Output of a DFT surrogate for possibly hypothetical materials:

[ML-r2SCAN] platinum containing dissolved rhenium at 550 kelvin: ΔG_seg (bulk → GB) = 0.0 eV
[ML-r2SCAN+rVV10 with HSE06 band edges] SnO2(100) deposited on La2Zr2O7(110): hole barrier from SnO2 into La2Zr2O7 = -1.0 eV
[ML-RPBE] CoLa3B4 (Immm), (110)-oriented surface: DFT (RPBE) adsorption energy for H* = -0.8 eV
[ML-r2SCAN] InSr4Ge (C2/c): predicted energy band gap = 0.0 eV
[ML-HSE06+SOC] GaAs0.75P0.25/MgS0.25Se0.75 heterojunction grown on AlAs0.625Sb0.375(110) (remark: this method failed a lab check): electron barrier from GaAs0.75P0.25 into MgS0.25Se0.75 = 0.8 eV
[ML-r2SCAN+rVV10] NbCo6Te4 (P4/mmm): bulk modulus = 47 GPa
[ML-r2SCAN+rVV10] Sb2SSe2 (R3m), neutral Va_Se defect, selenium chemical potential at its upper limit: E_f = 1.6 eV
[ML-r2SCAN+rVV10, quasi-harmonic to first order] InOCl (P21/c): r²SCAN orientation-averaged coefficient of linear thermal expansion at room temperature = 15 10⁻⁶/K
[ML-DD-RSH-CAM] NbGaSr2O6 (I4/m), Si_Ga defect (remark: further charges may be stable): ε(+1/0) − Ev = 5.0 eV
[ML-r2SCAN+rVV10] Ag(111)/Te4O9(0001) (remark: this method failed a lab check): interface separation energy = 0.6 J/m^2
[ML-r2SCAN with HSE06 band edges] IrTe2/Ge(111) metal-semiconductor junction (remark: this method failed a lab check): Ec − EF at the interface = 0.6 eV
[ML-r2SCAN+U] MoAgZnFr3F14 (Aea2): hole eff. mass = 10 m0
[ML-r2SCAN] RuMg16Y2 (R3m): predicted energy band gap = 0.0 eV
[ML-r2SCAN+U+rVV10] CaEuF4 (P2/m), (100)-oriented surface: IP = 3.0 eV
[ML-r2SCAN+rVV10] HfMnCu2S4 (Pm): hole eff. mass = 1.2 m0
[ML-r2SCAN] Sn2Fe5Zn (R-3m): predicted energy band gap = 0.0 eV
[ML-r2SCAN] AlPtMn2 (Pm): predicted energy band gap = 0.0 eV
[ML-r2SCAN] Ba3ZrS5 (I4/mcm): isotopically pure average lattice thermal conductivity at room temperature (r2SCAN, BTE) = 0.7 W/mK
[ML-HSE06] RaScBSe3F2 (P-62c): predicted energy band gap = 2.8 eV
[ML-r2SCAN with HSE06 band edges] Ca3BO3As (P63/mmc), Se_As defect (remark: further charges may be stable): ε(+1/0) − Ev = 2.9 eV
[ML-r2SCAN] K2BaBe2H8 (R-3m): hole eff. mass = 2.2 m0
[ML-r2SCAN] Ca2Si2Ge3MoIr (Pm), single Ca ↔ Ir site swap, charge: 0: E_f (close antisite pair) = 3.1 eV
[ML-r2SCAN] Pt3Ni2Y (P6/mmm): E_f = -0.7 eV atom⁻¹
[ML-r2SCAN] nickel containing dissolved gold at 550 kelvin: ΔG_seg (bulk → GB) = -0.6 eV
[ML-r2SCAN with hybrid band edges] InP with an a-Ba0.6Si0.4O1.2N0.13 overlayer (remark: a learned potential made the glass; this method failed a lab check): conduction band offset (barrier for electrons) = 2.5 eV
[ML-r2SCAN+rVV10 and PBEsol] Sn2EuI6 (R-3m): static dielectric constant ε0 = 18
[ML-r2SCAN] Fe2ScY7O15 (P3m1): E_f = -3.5 eV atom⁻¹
[ML-r2SCAN+rVV10] SrSbS2F (P4/nmm): me* = 0.15 m0
[ML-r2SCAN] Li3SiBi3S7 (P21): bulk modulus = 29 GPa
[ML-HSE06] NpU2Rb3S6 (C2/m): predicted energy band gap = 0.6 eV
[ML-HSE06 on a learned potential's paths] Sc6IrO12 (R-3), O migration by the vacancy mechanism, charge: -2, path: the easiest: migration barrier = 1.0 eV
[ML-r2SCAN] NiPd6Sn (P4/mmm): E_f = -0.2 eV atom⁻¹